* NiSO4 (nickel sulfate) (space group Cmcm, #63), Sb_{O}, optimal growth conditions for forming the defect: ML-r2SCAN with HSE06 band edges (remark: further charges may be stable) ΔHf (EF = E_VBM + Eg/2) 5.4 eV
* Bi3O6Y (space group P21/m, #11), Y_{i}, optimal growth conditions for forming the defect: ML-r2SCAN with HSE06 band edges (remark: further charges may be stable) ΔHf (EF = E_VBM + Eg/2) 3.1 eV
* Ca2LaNbO6 (space group R3, #146), Cl_{O}, optimal growth conditions for forming the defect: ML-r2SCAN with HSE06 band edges (remark: further charges may be stable) ΔHf (EF = E_VBM + Eg/2) 0.6 eV
* AgCdGaS27Te4Zn28 (space group P-31c, #163), Co_{Zn}, optimal growth conditions for forming the defect: ML-r2SCAN+rVV10 with HSE06 band edges (remark: further charges may be stable) ΔHf (EF = E_VBM + Eg/2) 0.1 eV
* CdCu2GeSe2Te2 (space group C2, #5), H_{i}, optimal growth conditions for forming the defect: ML-r2SCAN+rVV10 with HSE06 band edges (remark: further charges may be stable) ΔHf (EF = E_VBM + Eg/2) 1.7 eV
* BeP2 (beryllium diphosphide) (space group C2/c, #15), Ga_{i}, optimal growth conditions for forming the defect: ML-r2SCAN with HSE06 band edges (remark: further charges may be stable) ΔHf (EF = E_VBM + Eg/2) 3.9 eV
* Pt3Se8Ta2 (space group Pbam, #55), C_{Se}, optimal growth conditions for forming the defect: ML-r2SCAN with HSE06 band edges (remark: further charges may be stable) ΔHf (EF = E_VBM + Eg/2) 3.5 eV
* HfO4Zn2 (space group Pbca, #61), Nb_{Hf}: an ML model of the study of a defect (r2SCAN, against HSE06's band edges) (remark: further charges may be stable) defect formation energy (DFE) with EF at the center of the band gap, under defect-favoring growth conditions 0.1 eV